Compound & Theory & Remark & Effective work of adhesion min(W$_{sep}$, 2γ_metal) [J/m²] \\
\hline
CaMoO$_{4}$(001) (scheelite structure) with a TiN(001) overlayer & ML-r2SCAN+rVV10 & this method failed a lab check & 0.86 \\
V(110) on Ta2Si(101) (CuAl2 structure) & ML-r2SCAN+rVV10 & this method failed a lab check & 5.0 \\